Neural-network predictions (not calculations):

According to ML-DFT (r2SCAN), MgHf₂Pt₉ (P4/mmm) has an Im ε_inter at ħω = 1.25 eV of 20. According to ML-DFT (r2SCAN), Mg₂W₂Mo₃ (C2/m) has an Im ε_inter at ħω = 1.25 eV of 34. At the ML-DFT (r2SCAN) level, Cr₅Pt₃ (Cmmm) shows an Im ε_inter at ħω = 1.25 eV of 31. At the ML-DFT (r2SCAN) level, BaLaPd₁₀ (Pmmm) shows an Im ε_inter at ħω = 1.25 eV of 30. At the ML-DFT (r2SCAN) level, La₂Pd₆As (Fm-3m) shows an Im ε_inter at ħω = 1.25 eV of 15. At the ML-DFT (r2SCAN) level, Ba₂InAl₃Sb₄ (P-4m2) shows an Im ε_inter at ħω = 1.25 eV of 10. According to ML-DFT (r2SCAN), CaIrAl₂ (Pnma) has an Im ε_inter at ħω = 1.25 eV of 24. At the ML-DFT (r2SCAN) level, Sc₃Ni₂N₇ (R-3m) shows an Im ε_inter at ħω = 1.25 eV of 16. According to ML-DFT (r2SCAN), Ba₂La₂Al₂₇Ir₄Rh (P3m1) has an Im ε_inter at ħω = 1.25 eV of 30. At the ML-DFT (r2SCAN) level, Ag₈Mg₂Ir (I4mm) shows an Im ε_inter at ħω = 1.25 eV of 29. According to ML-DFT (r2SCAN), Sc₄MnAl₇Mo₈ (R-3) has an Im ε_inter at ħω = 1.25 eV of 38. According to ML-DFT (r2SCAN), SrRhC₂ (Amm2) has an Im ε_inter at ħω = 1.25 eV of 4.3. At the ML-r²SCAN+rVV10 level, La₂Sn₂SbTe₂ (P1) shows an Im ε_inter at ħω = 1.25 eV of 14. According to ML-DFT (r2SCAN), Ni₅SnBi₃ (P6₃/mcm) has an Im ε_inter at ħω = 1.25 eV of 33. According to ML-DFT (r2SCAN), HfTe (P6₃/mmc) has an Im ε_inter at ħω = 1.25 eV of 26. According to ML-DFT (r2SCAN), Ba₂Cu₃ZnSn₄ (P-4m2) has an Im ε_inter at ħω = 1.25 eV of 14. According to ML-DFT (r2SCAN), LaZnAu₃ (P2₁/m) has an Im ε_inter at ħω = 1.25 eV of 32. At the ML-DFT (r2SCAN) level, NiTaPtCu (F-43m) shows an Im ε_inter at ħω = 1.25 eV of 28. According to ML-DFT (r2SCAN), Ca₄La₃Zn₄Ir₂Pt₂ (Cmmm) has an Im ε_inter at ħω = 1.25 eV of 26. At the ML-DFT (r2SCAN) level, ScHfPtPd (F-43m) shows an Im ε_inter at ħω = 1.25 eV of 11. According to ML-DFT (r2SCAN), V3AgGe2Au2 (P63mc) has an Im ε_inter at ħω = 1.25 eV of 27. At the ML-DFT (r2SCAN) level, Cr8GaGeRu10 (P4/mmm) shows an Im ε_inter at ħω = 1.25 eV of 40. According to ML-DFT (r2SCAN), Sr₂Cu₂Ga₃ (C2/m) has an Im ε_inter at ħω = 1.25 eV of 24. At the ML-DFT (r2SCAN) level, DyTi₁₈Al₃Ga₁₆Au (R-3m) shows an Im ε_inter at ħω = 1.25 eV of 30. According to ML-DFT (r2SCAN), TaNb12Sb3 (Pmmm) has an Im ε_inter at ħω = 1.25 eV of 46. At the ML-DFT (r2SCAN) level, TiPt₃Rh₄ (Amm2) shows an Im ε_inter at ħω = 1.25 eV of 59. According to ML-DFT (r2SCAN), Mg₃BIr₂ (P4/mmm) has an Im ε_inter at ħω = 1.25 eV of 20. According to ML-DFT (r2SCAN), SrCu₄Ni (F-43m) has an Im ε_inter at ħω = 1.25 eV of 31. At the ML-DFT (r2SCAN) level, La₄AlSi (P4/mcc) shows an Im ε_inter at ħω = 1.25 eV of 37. At the ML-DFT (r2SCAN) level, Mn3AlSi2 (P4mm) shows an Im ε_inter at ħω = 1.25 eV of 21. According to ML-DFT (r2SCAN), Tm₅Ge₃N (P6₃/mcm) has an Im ε_inter at ħω = 1.25 eV of 18. According to ML-DFT (r2SCAN), V₆GaCo₃Tc₇ (Amm2) has an Im ε_inter at ħω = 1.25 eV of 48.